ML estimates for real and hypothetical materials.

Task: estimate the ML-r2SCAN+U result for Sr₄Mn₂V₃As₃O₂₂ in No. 15.
Answer: hole mass 17.3 m_e

Task: estimate the ML-r2SCAN+rVV10 result for (N₂)(N₂O₄) in No. 14.
Answer: estimated band gap 3.50 eV

Q: What does ML-r2SCAN meta-GGA give for the Sb_Sr–Sr_Sb double antisite in SrSb₂O₆ in No. 162 (charge: 0)?
A: The energy to exchange two nearby atoms is 7.83 eV.

Q: What does ML-r2SCAN meta-GGA give for the (101) face of cobalt platinum boride CoPtB in No. 69?
A: The work function is 4.98 eV.

Task: estimate the ML model of the study of adsorption in HSE06 (starting from r2SCAN's structures) result for the (011) face of ZnBAs₂ in No. 26.
Answer: adsorption energy of H2O by HSE06 -0.65 eV

Q: What does ML-r2SCAN meta-GGA give for Ga32O47 in P1?
A: The bulk modulus is 195 GPa.

Q: What does ML-r2SCAN+rVV10 give for monolayer BiOCl in contact with CuZn(110)?
A: The unrelaxed work of separation is 0.29 J/m².

Q: What does ML-r2SCAN+rVV10 give for monolayer WSSe (Se side down) in contact with Al(110)?
A: The unrelaxed work of separation is 0.48 J/m².